Formula	Space group	Functional	Result
tetragonal Zr₂MgSrN₄	P4mm, tetragonal	ML-DFT-r2SCAN	vibrational free energy (200 K) 51.3 meV/atom
monoclinic CsCrI₃ (cesium chromium triiodide)	C2/c, monoclinic	ML-r2SCAN+U+rVV10 shifted to the HSE06 gap	refractive index at 589 nm 2.08
V4Zr4Al	C2/m	ML-DFT-r2SCAN	states at the Fermi level 0.90 per eV per atom
Pt4Cu3Al	I4/mmm	ML-DFT-r2SCAN	interband ε2 (0.75 eV) 37.6
orthorhombic Co₂TaYSb₂	Pmn2₁, orthorhombic	ML-DFT-r2SCAN	electronic polarisability 23.1 Å³ per formula unit
orthorhombic Ni₅V₈Nb₂Ti₅	Cmcm, orthorhombic	ML-DFT-r2SCAN	Poisson ratio 0.326
V12Sn3P	Pmmm	ML-DFT-r2SCAN	Poisson ratio 0.287
tetragonal AlPt₅Th	P4/mmm, tetragonal	ML-DFT-r2SCAN	net magnetic moment 0.000 μB/atom